# Estimates from a network trained on simulations for real and hypothetical materials (not simulated directly)

ML-r2SCAN+U+rVV10 run on Fe2FrCl7 in #12 finished: average electron effective mass = 28 m0
ML-r2SCAN+rVV10 run on 1L Bi2Se3/Mo(111) finished: unrelaxed work of separation W_sep = 4.4 J/m2
ML-r2SCAN with HSE06's shift run on a-Al2O3-Lu2O3-HfO2 (molar ratio 54:23:23) (remark: a learned potential made the glass; this method failed a lab check) finished: predicted Tauc gap = 5.7 eV
ML-r2SCAN run on Mo2Sc2MnO12 in #60 finished: shear modulus of elasticity = 23 GPa
ML-r2SCAN+rVV10 run on a-HfO2-Nb2O5-Ta2O5 (molar ratio 64.9:25:10.1) (remark: a learned potential made the glass) finished: formation energy per atom = -3.3 eV/atom
ML-r2SCAN+U run on GaPm8B7O24 in #1 finished: average linear thermal expansivity at T = 300 K = 8 ppm/°C
ML-r2SCAN run on Ag4HoSi2 in #62, (410) facet finished: surface energy σ = 1.1 J/m2
ML-r2SCAN+rVV10 with HSE06 band edges run on P-6m2 NbN(10-10) on P2/c GdTaO4(010) (remark: this method failed a lab check; 4f levels left out) finished: electron barrier height = 2.2 eV
ML-r2SCAN+rVV10 run on monolayer GeSe on Ag(110) finished: unrelaxed work of separation W_sep = 1.0 J/m2
ML-HSE06 run on SnZn2SiN4 in #31, Li at an interstitial site (Li_i) (remark: further charges may be stable) finished: charge-state transition level (+/0) referenced to the VBM = 2.6 eV
ML-r2SCAN+rVV10 run on a-HfO2-ZrO2-La2O3-TiO2 (molar ratio 39.1:27.9:11.7:21.2) (remark: a learned potential made the glass) finished: density ρ = 6.8 g/cm^3
ML-r2SCAN+rVV10 run on GaV3CO8 in #2, neutral O monovacancy (v_O), O-rich finished: formation energy E_f = 4.1 eV
ML-HSE06 run on Pt2VSe3 in P21/m finished: predicted band gap = 0.0 eV
ML-HSE06+SOC run on AlAs1−xSbx (x = 0.625)/ZnSe heterostructure (substrate: In0.5Ga0.5As(110)) (remark: this method failed a lab check) finished: electron barrier from the first layer into the second layer = -0.5 eV
ML-HSE06 run on CdMgGe2P4 in #17 finished: predicted band gap = 2.0 eV
ML-RPBE run on Ru2Sn2Co6NbHf in #123, (001) facet finished: ΔE_O (RPBE) = 0.0 eV
ML-r2SCAN run on Al2O3 with an InIr overlayer, with 4.5 O/nm² at the interface (remark: a learned potential made the glass; this method failed a lab check) finished: effective gate work function φm,eff = 5.1 eV
ML-r2SCAN+rVV10 run on Sn5PoS4 in #107, (110) facet finished: ionisation energy = 4.5 eV
ML-r2SCAN with hybrid band edges run on Be0.6Zr0.4O1.4/InGaAs2 (remark: a learned potential made the glass; this method failed a lab check) finished: electron barrier from the semiconductor into the insulator = 3.0 eV
ML-r2SCAN with HSE06 band edges run on V2Na4O7 in #12, native Na interstitial (Na_i) (remark: further charges may be stable) finished: charge-state transition level (+/0) referenced to the VBM = 3.8 eV
ML-DD-RSH-CAM run on KSi in P213, Si vacancy (remark: further charges may be stable) finished: charge-state transition level (+/0) referenced to the VBM = 1.0 eV
ML-r2SCAN run on MoSi2/CdS(000-1) Schottky junction finished: interfacial energy = 1.7 J/m2
ML-r2SCAN run on AlSc2Ge2 in #12 finished: bare plasma frequency ωpl = 2.7 eV
ML-r2SCAN run on ZrO2 with a crystalline Ti3AlC4 overlayer (remark: a learned potential made the glass) finished: unrelaxed work of separation = 4.0 J/m2